{"compound": "HfPd5As", "space_group": "P4/mmm", "system": "(110) slab", "method": "ML-BEEF-vdW, on RPBE's structures", "adsorption energy of N by BEEF-vdW [eV]": 0.34}
{"compound": "ordered V2Ga2.5Al0.5", "space_group": "P4/m", "system": "(Ga_Al + Al_Ga) defect complex, charge: 0", "method": "ML-r²SCAN", "energy to exchange two nearby atoms [eV]": 0.13}